the a-SiO2–Hf3Y interface was studied in ML-DFT-r2SCAN (remark: a learned potential made the glass; this method failed a lab check), where its Φm,eff equals 3.34 eV.
Within ML-r2SCAN+rVV10, a-(SiO2)0.68(HfO2)0.23(PbO)0.09 (remark: a learned potential made the glass) is found to have a modulus of elasticity of 67 GPa.
Within ML-DFT-r2SCAN, the (110) surface of IrCu3Ga2 [Cmmm, #65] is found to have a meta-GGA (r2SCAN) adsorption energy for *H of -0.46 eV.
the Os(0001)–ThO2(110) (fluorite type) interface was studied in ML-r2SCAN+rVV10 (remark: this method failed a lab check), where its W_sep equals 1.14 J/m^2.
Ba4CaSb3O12 [Im-3m] was studied in ML-DFT-r2SCAN, where its bare plasma frequency ωpl equals 2.00 eV.
Within ML-DFT-r2SCAN, Zn4In3AlB4S16 [P-4] is found to have a bulk modulus B of 59 GPa.
Within ML-r2SCAN with HSE06 band edges, VP/CdTe(001) (remark: this method failed a lab check) is found to have an n-type Schottky barrier of 0.51 eV.
Mg_i in BaMg3Te3S [P42/m, #84] was studied in ML-DFT-HSE06 (remark: further charges may be stable), where its trap level Et − Ev (0/+1) equals 2.50 eV.
Within ML-r2SCAN+U, RbFe3V2O10 [R3, #146] is found to have a bulk modulus B of 75 GPa.
Within ML-DFT-r2SCAN, Ti3VFe2 [P4/mmm] is found to have a bare plasma frequency ωpl of 3.01 eV.
Y3Pu9Sc2Si4 [P312, #149] was studied in ML-DFT-r2SCAN, where its bulk modulus B equals 56 GPa.
Within ML-r2SCAN+D3, a-Ge32Te19Se49 (at.%) (remark: a learned potential made the glass) is found to have a formation energy of -0.11 eV per atom.
Within ML-DFT-r2SCAN, SrGa5Cu5Ir2Au [Imm2, #44] is found to have a ΔHf of -0.32 eV per atom.
a-(SrO)0.93(Y2O3)0.07 was studied in ML-r2SCAN with HSE06's shift (remark: a learned potential made the glass; this method failed a lab check), where its predicted Tauc-plot optical bandgap equals 3.82 eV.
Within ML-RPBE, the (001) surface of Pt6Cu5In [P2/m] is found to have an E_ads of CH3 (RPBE) of 0.85 eV.
Within ML-r2SCAN+rVV10, In7Bi3 [Cmmm] is found to have a ΔHf of 0.05 eV per atom.